Estimated by a model fitted to DFT

According to surrogate HSE06, interstitial Na next to interstitial O in w-AlN has a binding energy of the pair in charge state -1 of 1.6 eV. According to ML-HSE06, the first-neighbour pair formed by one Be atom in place of a host Al atom and the Al vacancy in alpha-Al2O3 [R-3c] (remark: shallow levels aren't counted) has a ε(+3/+2) above the valence band maximum of 0.02 eV.